# Approximate values from a learned model for materials that may not exist

Ba5ZnO6 in C2/m | ML-r2SCAN | vibrational free energy F_vib at T = 200 K: 8.6 meV/atom
La6CaGe2Se14 in P3 | ML-r2SCAN | vibrational free energy F_vib at T = 200 K: -5.7 meV/atom
RbGeON in Pca21 | ML-r2SCAN | vibrational free energy F_vib at T = 200 K: 46.4 meV/atom
HgCa3O4 in Pmn2_1, No. 31 | ML-r2SCAN | vibrational free energy F_vib at T = 200 K: 36.1 meV/atom
Ba2HfPO6 in I4/mmm | ML-r²SCAN+U | vibrational free energy F_vib at T = 200 K: 49.1 meV/atom
Ag4TiSe4 in I-42m, No. 121 | ML-r²SCAN+rVV10 | vibrational free energy F_vib at T = 200 K: -14.3 meV/atom
Ba2La(BO3)2Cl in P2_1/m, No. 11 | ML-r2SCAN | vibrational free energy F_vib at T = 200 K: 59.0 meV/atom
NaPdPSe4 in I4/mcm | ML-r2SCAN | vibrational free energy F_vib at T = 200 K: 0.4 meV/atom
Ca2ScO4Cl in Cmmm | ML-r²SCAN+U | vibrational free energy F_vib at T = 200 K: 47.0 meV/atom
Sr9Cu3Pd3Au in P-6m2, No. 187 | ML-r2SCAN | vibrational free energy F_vib at T = 200 K: -25.7 meV/atom
Fe2Co3Si in P-3m1 | ML-r2SCAN | vibrational free energy F_vib at T = 200 K: 35.0 meV/atom
LaIn2 in Fd-3m, No. 227 | ML-r2SCAN | vibrational free energy F_vib at T = 200 K: -22.7 meV/atom
Mg8Se7S in P31m, No. 157 | ML-r2SCAN | vibrational free energy F_vib at T = 200 K: 14.3 meV/atom
Sr2Ta2H2SO11 in P2_12_12_1, No. 19 | ML-r²SCAN+rVV10 | vibrational free energy F_vib at T = 200 K: 89.0 meV/atom
Cu11Ta6O26 in P-1 | ML-r²SCAN+U | vibrational free energy F_vib at T = 200 K: 52.4 meV/atom
NIn2 in Fm-3m, No. 225 | ML-r2SCAN | vibrational free energy F_vib at T = 200 K: 11.9 meV/atom
ScCoSn in P-62m, No. 189 | ML-r2SCAN | vibrational free energy F_vib at T = 200 K: 8.6 meV/atom
NiZr4S8 in C2/m, No. 12 | ML-r²SCAN+rVV10 | vibrational free energy F_vib at T = 200 K: 23.9 meV/atom
GdAs2P2O10 in Pmm2 | ML-r²SCAN+U | vibrational free energy F_vib at T = 200 K: 73.4 meV/atom
K2Ca2(SO4)3 in P212121 | ML-r2SCAN | vibrational free energy F_vib at T = 200 K: 71.5 meV/atom
Rh2MnGa in Pm, No. 6 | ML-r2SCAN | vibrational free energy F_vib at T = 200 K: 11.0 meV/atom
AsP2O7 in Fdd2, No. 43 | ML-r²SCAN+U | vibrational free energy F_vib at T = 200 K: 86.9 meV/atom
Sr4Sb2Se in I-42d, No. 122 | ML-r²SCAN+rVV10 | vibrational free energy F_vib at T = 200 K: -18.4 meV/atom
La3Y9Ga3RhO24 in P-1, No. 2 | ML-r²SCAN+U | vibrational free energy F_vib at T = 200 K: 49.0 meV/atom